Estimated by a model fitted to DFT

Crystal; Space group; System; Method; Result
GaN; -; antimony-for-gallium substitution paired with a missing nitrogen atom; ML-predicted DFT-HSE06; pairing energy (energy cost of separating the pair) for Sb_Ga[2+] + v_N[+] -> (Sb_Ga-v_N)[3+] -0.32 eV
diamond-cubic Ge; Fd-3m; C on Ge's site next to vanadium (V, which isn't a vacancy) on Ge's site; ML-estimated DFT-HSE06; pairing energy (energy cost of separating the pair) for C_Ge[0] + vanadium_Ge[-] -> (C_Ge-vanadium_Ge)[-] 0.47 eV
Si; -; iron at an interstitial site paired with a silicon interstitial; ML-DFT-HSE06; pairing energy (energy cost of separating the pair) for Fe_i[+] + Si_i[0] -> (Fe_i-Si_i)[+] 1.25 eV
Al2O3; C2/m; Sr migration by the interstitial mechanism, θ-phase, charge +2; ML-predicted DFT-r2SCAN; migration barrier 1.1 eV